Neural-network predictions (not first-principles results).

Crystal & Symmetry & Theory & Remark & Estimated least direct gap [eV] \\
\hline
BeGdLaO$_{4}$ & I4mm, tetragonal & ML-HSE06 hybrid DFT & - & 4.59 \\
SnFeTiO$_{4}$ & Imma, orthorhombic & ML-r2SCAN+U & - & 1.20 \\
Sr$_{2}$Zn$_{4}$Te$_{2}$MoBr$_{6}$O$_{9}$ & P-1, triclinic & ML-r2SCAN+rVV10 & - & 1.32 \\
Fr$_{2}$H$_{2}$Br$_{3}$F & Fmm2, orthorhombic & ML-r2SCAN+rVV10 & - & 4.54 \\
EuCaBr$_{4}$ & R-3m, rhombohedral & ML-HSE06 hybrid DFT & - & 3.34 \\
Na$_{2}$MnSnS$_{4}$ & I-4, tetragonal & ML-r2SCAN+rVV10 & - & 1.99 \\
CsRhHgCl$_{6}$ & P312, trigonal & ML-HSE06 hybrid DFT & - & 3.61 \\
K2CsCaCl5 & Cmcm & ML-HSE06 hybrid DFT & - & 6.40 \\
K5ThF9 (potassium thorium fluoride) & Cmc21 & ML-r2SCAN meta-GGA & - & 6.86 \\
La$_{2}$Mg$_{2}$Te$_{5}$ & P2, monoclinic & ML-r2SCAN+rVV10 & - & 1.05 \\
CrTaF6 & I4/mmm & ML-r2SCAN+U & - & 1.08 \\
KSrP & P4/nmm & ML-r2SCAN+rVV10 & - & 1.73 \\
GaVSbO6 & P42nm & ML-r2SCAN+U & - & 1.79 \\
ordered Mg$_{0.5}$Hg$_{0.5}$S & Pmn2$_{1}$, orthorhombic & ML-HSE06 hybrid DFT & - & 2.00 \\
PbCo$_{3}$(P$_{2}$O$_{7}$)$_{2}$ & P2$_{1}$/c, monoclinic & ML-HSE06 hybrid DFT & - & 4.76 \\
CuSb$_{2}$P$_{2}$PdO$_{12}$ & P2$_{1}$/c, monoclinic & ML-r2SCAN meta-GGA & - & 0.99 \\
DyTmCu$_{2}$O$_{4}$ & P2/m, monoclinic & ML-HSE06 hybrid DFT & 4f levels left out & 3.85 \\
Sr$_{3}$NiSb$_{2}$O$_{9}$ & P6$_{3}$/mmc, hexagonal & ML-r2SCAN meta-GGA & - & 2.59 \\
SrMgH$_{4}$ & Cmc2$_{1}$, orthorhombic & ML-GW (G₀W₀@r2SCAN) & - & 5.40 \\
CaYSr3GaO7 & P63mc & ML-HSE06 hybrid DFT & - & 4.61 \\
SrGdMnCoO$_{6}$ & P2$_{1}$, monoclinic & ML-r2SCAN+U & - & 1.33 \\
V6Fe3Si2P2O20 & P-3m1 & ML-r2SCAN+U & - & 0.77 \\
CsSc$_{3}$S$_{5}$ & C2/m, monoclinic & ML-r2SCAN+rVV10 & - & 2.09 \\
C$_{15}$H$_{13}$NO$_{7}$S & P-1, triclinic & ML-r2SCAN+rVV10 & - & 2.32 \\
SrZrTa2O8 & C2/m & ML-r2SCAN meta-GGA & - & 4.37 \\
SrErF$_{5}$ & C2/c, monoclinic & ML-r2SCAN+rVV10 & 4f levels left out & 8.06 \\
Rb$_{3}$Y$_{2}$ScS$_{6}$ & C2/m, monoclinic & ML-r2SCAN meta-GGA & - & 2.97 \\
VNi$_{2}$InSe$_{4}$ & I-42m, tetragonal & ML-GW (G₀W₀@HSE06) & - & 1.21 \\
C$_{13}$H$_{12}$Cl$_{2}$FeP$_{3}$O$_{3}$ & P-1, triclinic & ML-HSE06 hybrid DFT & - & 3.48 \\
Rb$_{2}$Li$_{5}$U$_{2}$NbO$_{12}$ & Cc, monoclinic & ML-r2SCAN meta-GGA & - & 2.28 \\
Bi$_{2}$Mg$_{16}$O$_{19}$ & Aem2, orthorhombic & ML-r2SCAN+U & - & 2.33 \\
Mg6Mn2Cu2SnSe12 & I-42m & ML-HSE06 hybrid DFT & - & 1.55 \\